Neural-network predictions (not first-principles results).

| Crystal | Symmetry | System | Functional | Remark | Result |
|---|---|---|---|---|---|
| PtAl6Si2 | P-62m | - | ML-r²SCAN | - | plasma energy 5.54 eV |
| orthorhombic ScAl14N15 | Cmc2_1 | - | ML-r²SCAN | without LO-TO splitting | top zone-centre optical mode 833 cm-1 |
| rhombohedral K2Ti(IO3)6 | R-3 | - | ML-r²SCAN | - | ε(0) 18.5 |
| cubic Mg3TaIr4 | Im-3m | - | ML-r²SCAN | - | rigidity modulus 107 GPa |
| SrLa3Y3HfO12 | P1 | (-112) surface | ML-r²SCAN | - | surface formation energy 1.20 J/m^2 |
| triclinic Tb2Sc3Cu2Si5Ni6B2 | P1 | - | ML-r²SCAN | 4f levels left out | predicted band gap 0.00 eV |
| amorphous Ti58B29Mg13 oxide | - | - | ML-r²SCAN with HSE06's shift | a learned potential made the glass; this method failed a lab check | predicted Tauc gap 4.16 eV |
| PbHfO3/Ba0.5Pb0.5TiO3 on BiSc0.25In0.75O3(001) | - | - | an ML model of a dielectric-dependent hybrid with spin–orbit coupling | this method failed a lab check | conduction band offset (second layer relative to the first layer) -0.96 eV |